These calculated values have been blurred a little, so none is exact

* monoclinic HfO2 in P21/c, C on O's site next to a vacancy of O: approximate HSE06 transition level above valence band (-1/-2) 5.13 eV
* alpha-Al2O3 in R-3c, nearest-neighbor pair of the Al vacancy and a Zn atom occupying an Al site: approximate HSE06 (remark: Zn_Al–v_Al(-4) may not be converged; Zn_Al–v_Al can rearrange into a lower defect) location of ε(-3/-4) above the valence band edge 2.88 eV
* alpha-quartz SiO2 in P3221, As_Si-O_i complex: approximate HSE06 (remark: the host may rearrange around As_Si–O_i(-3); As_Si–O_i(-3) may not be converged) location of ε(-1/-3) above the valence band edge 6.14 eV